According to ML-r²SCAN, Ca4LaSi7N13 [Pm] has an electronic permittivity of 4.58. According to ML-r²SCAN, Al<sub>2</sub>Fe<sub>2</sub>Pd<sub>3</sub>Au<sub>3</sub> [P3m1, no. 156] has an energy of formation of -0.32 eV per atom. According to ML-r2SCAN with HSE06 band edges, the Mo<sub>3</sub>Si/AlN(000-1) interface (remark: this method failed a lab check) has an electron barrier of 2.36 eV. At the ML-r²SCAN level, LiCo<sub>6</sub>B<sub>4</sub> [P-6m2, no. 187] shows a predicted band gap of 0.00 eV. According to ML-r²SCAN, a (0001)-oriented surface of GaGeSiP [R3m, no. 160] has a surface energy of 1.25 J/m². According to ML-r2SCAN+rVV10, a-Al<sub>54</sub>Si<sub>46</sub> (at.%, 2.896 g/cc) (remark: a learned potential made the glass) has a Young's modulus of 141 GPa. According to ML-r2SCAN with HSE06 band edges, the Ni<sub>3</sub>Ga/Si(111) interface, with Al segregation (remark: this method failed a lab check) has an electron barrier of 0.59 eV. At the ML-HSE06, on the structure from r2SCAN+rVV10 level, Li<sub>5</sub>AlSi<sub>2</sub>O<sub>8</sub> [Pc, no. 7] shows an electronic permittivity in HSE06 of 2.51. At the ML-r²SCAN level, the crystalline W<sub>3</sub>ZrC<sub>4</sub>–a-Al<sub>2</sub>O<sub>3</sub> interface, interfacial oxygen 2 nm⁻² (remark: a learned potential made the glass) shows a unrelaxed work of separation of 2.53 J/m². According to ML-DD-RSH-CAM, a missing O atom in antimony(V) oxide [P2<sub>1</sub>2<sub>1</sub>2<sub>1</sub>, no. 19] (remark: further charges may be stable) has a transition level above valence band (+1/0) of 3.86 eV. According to ML-DD-RSH-CAM, Mg on Y's site in YAl7N8 [Cm] (remark: further charges may be stable) has a transition level above valence band (0/-1) of 1.41 eV. At the ML-r2SCAN+rVV10 with HSE06 band edges level, MgV<sub>2</sub>O<sub>6</sub>(001) on top of monoclinic HfO<sub>2</sub>(10-1) shows a valence offset (film less substrate) of -0.63 eV. According to ML-r2SCAN+rVV10 with HSE06 band edges, the ScNi<sub>2</sub>(110)/Hf<sub>2</sub>N<sub>2</sub>S(0001) interface (remark: this method failed a lab check) has an electron barrier of 0.05 eV. At the ML-r2SCAN+rVV10 level, GeSb<sub>2</sub>O<sub>7</sub> [P-4m2, no. 115] shows a bulk modulus of 193 GPa. At the ML-r2SCAN+rVV10 level, the (Al_S + S_Al) defect complex in Li<sub>2</sub>MgAl<sub>2</sub>S<sub>5</sub> [P2<sub>1</sub>, no. 4] (charge: 0) shows an energy to exchange two nearby atoms of 7.19 eV. According to ML-r2SCAN with HSE06 band edges, the PdGa<sub>5</sub>/AlP(001) interface (remark: this method failed a lab check) has an electron barrier of 0.77 eV.